Task: estimate the ML-r2SCAN result for BeCdGe2P4 (space group I-4).
Answer: ε$_∞$ (r2SCAN) 10.4

Task: estimate the ML-r2SCAN+U and HSE06 result for Y$_{24}$Cu$_7$TiO$_{48}$ (space group P1).
Answer: clamped-ion dielectric permittivity ε(∞) 4.77

Q: What does ML-r2SCAN and r2SCAN+rVV10 give for In2Ga2SbP3 (space group Pbcn)?
A: The clamped-ion dielectric permittivity ε(∞) is 11.5.

Q: What does ML-r2SCAN give for RaPbSi$_2$O$_6$ (space group Cmcm)?
A: The clamped-ion dielectric permittivity ε(∞) is 3.19.

Q: What does ML-r2SCAN give for Tl3NbSe4 (space group I-43m)?
A: The ε$_∞$ (r2SCAN) is 7.53.

Task: estimate the ML-HSE06 result for Rb2KHoF6 (space group C2).
Answer: clamped-ion dielectric permittivity ε(∞) 1.90

Q: What does ML-HSE06 give for CaB$_2$C$_2$ (space group I4/mcm)?
A: The clamped-ion dielectric permittivity ε(∞) is 10.6.

Q: What does ML-r2SCAN give for K$_2$PdTe$_2$ (space group Immm)?
A: The clamped-ion dielectric permittivity ε(∞) is 7.07.

Q: What does ML-r2SCAN+U and HSE06 give for TaGaO$_4$ (space group I4$_1$md)?
A: The clamped-ion dielectric permittivity ε(∞) is 4.43.

Q: What does ML-r2SCANh give for NaTaO$_5$ (space group P2$_1$/c)?
A: The clamped-ion dielectric permittivity ε(∞) is 2.98.

Q: What does ML-r2SCAN give for HgBe$_2$Se$_3$ (space group Cc)?
A: The clamped-ion dielectric permittivity ε(∞) is 7.05.

Task: estimate the ML-r2SCAN and r2SCAN+rVV10 result for SeGe (space group P2$_1$2$_1$2$_1$).
Answer: clamped-ion dielectric permittivity ε(∞) 12.5

Q: What does ML-HSE06 give for AgZn3AlS5 (space group P1)?
A: The clamped-ion dielectric permittivity ε(∞) is 5.17.

Q: What does ML-HSE06 give for Tl2HfF6 (space group P-3m1)?
A: The clamped-ion dielectric permittivity ε(∞) is 2.83.

Task: estimate the ML-HSE06 result for NiBr$_2$F$_8$ (space group P$\bar{1}$).
Answer: clamped-ion dielectric permittivity ε(∞) 2.51

Task: estimate the ML-HSE06 result for C$_4$H$_8$Cl$_2$O (space group C2/c).
Answer: clamped-ion dielectric permittivity ε(∞) 2.42